Surrogate-model predictions

## wurtzite beryllium oxide (space group P63mc), Sr(Be)-Mg(Be) complex
ML-estimated DFT-HSE06 results
binding energy Eb for Mg(Be)^-2 + Sr(Be)^-2 → (Mg(Be)-Sr(Be))^-4 (energy released on pairing): 0.04 eV